Surrogate-model predictions for materials that may not exist.

With ML-r2SCAN + spin-orbit coupling, we obtain for C<sub>7</sub>H<sub>9</sub>Cl<sub>2</sub>GaP in C2/m a spin-splitting parameter α of the conduction band of 0.000 eV Å.
Calculations on RbAg<sub>3</sub>Pa<sub>4</sub>O<sub>12</sub> in Im-3 with ML-r2SCAN + spin-orbit coupling yield a spin-splitting parameter α of the conduction band of 0.000 eV Å.
Calculations on K2MnP2S7 in P-1 with ML-r2SCAN + spin-orbit coupling yield a spin-splitting parameter α of the conduction band of 0.000 eV Å.
With ML-r2SCAN + spin-orbit coupling, we obtain for Sr<sub>2</sub>MgCl<sub>6</sub> in C2/m a spin-splitting parameter α of the conduction band of 0.000 eV Å.
Calculations on Rb<sub>2</sub>NaU<sub>3</sub>Ta<sub>3</sub>S<sub>18</sub> in C2 with ML-r2SCAN + spin-orbit coupling yield a spin-splitting parameter α of the conduction band of 0.129 eV Å.
Calculations on KBPo in Pbcn with ML-r2SCAN + spin-orbit coupling yield a spin-splitting parameter α of the conduction band of 0.000 eV Å.
Calculations on C<sub>9</sub>H<sub>16</sub>CuN<sub>2</sub>O<sub>7</sub> in P-1 with ML-r2SCAN + spin-orbit coupling yield a spin-splitting parameter α of the conduction band of 0.000 eV Å.
With ML-r2SCAN + spin-orbit coupling, we obtain for Sr<sub>2</sub>MgSi<sub>2</sub>O<sub>7</sub> in P2<sub>1</sub>/c a spin-splitting parameter α of the conduction band of 0.000 eV Å.